Machine-learning estimates, not calculations

film of BaF₂ (110) (Fm-3m) on KAs (001) (P2₁2₁2₁) by ML-r2SCAN+rVV10 => work per unit area to separate the interface into two free surfaces 0.58 J m-2
P4/mmm CoPt(001) on R3c BiFeO3(11-20) by ML-r2SCAN+rVV10 (remark: this method failed a lab check: work of separation) => work per unit area to separate the interface into two free surfaces 2.62 J m-2